Predictions of a model fitted to DFT for real and hypothetical materials (not simulated directly):

When amorphous Hf43Si31La26 oxynitride with 29% N is calculated with ML-r2SCAN (remark: a learned potential made the glass), the static dielectric constant is 17.9.
When amorphous 39.8Ga2O3–22.8Nb2O5–37.4HfO2 (mol%) is calculated with ML-r2SCAN (remark: a learned potential made the glass), the static dielectric constant is 15.5.
When amorphous Si0.35Hf0.31Al0.25Sr0.09O0.819N0.644 is calculated with ML-r2SCAN (remark: a learned potential made the glass), the static dielectric constant is 12.5.
We ran ML-r2SCAN on amorphous Hf0.32Al0.3Zr0.25Mg0.13O1.086N0.422 (remark: a learned potential made the glass) and found that its static dielectric constant is 18.5.
When amorphous 62.6Y2O3–26ZrO2–11.4SiO2 (mol%) is calculated with ML-r2SCAN (remark: a learned potential made the glass), the static dielectric constant is 18.5.
We ran ML-r2SCAN on amorphous La62Cu30Si8 oxide (remark: a learned potential made the glass) and found that its static dielectric constant is 21.6.
When amorphous 94ZrO2–6GeO2 (mol%) is calculated with ML-r2SCAN (remark: a learned potential made the glass), the static dielectric constant is 23.0.
When amorphous S43B41Ca9La7 oxide is calculated with ML-r2SCAN (remark: a learned potential made the glass), the static dielectric constant is 6.00.